Machine-learning estimates for known or invented materials (not calculations):

## In3FeLa3Ge2 in P-62m
ML-r²SCAN results
ρ0λ along the best axis: 61.4 ×10⁻¹⁶ Ω m²

## Al2Mg3Ge3 in Cmcm
ML-r²SCAN results
ρ0λ along the best axis: 21.7 ×10⁻¹⁶ Ω m²

## NiCa2Si3 in P321
ML-r²SCAN results
ρ0λ along the best axis: 19.1 ×10⁻¹⁶ Ω m²

## PdAc4Se2S in P2/m
ML-r2SCAN+rVV10 results
ρ0λ along the best axis: 24.7 ×10⁻¹⁶ Ω m²